# Machine-learning estimates for materials that may not exist

CaB2S4 (P21/c) | ML-r²SCAN | mean longitudinal polar phonon 30.8 meV
AgPt<sub>3</sub>Au<sub>4</sub> (R-3m) | ML-r²SCAN | formation energy with spin-orbit coupling 0.00 eV/atom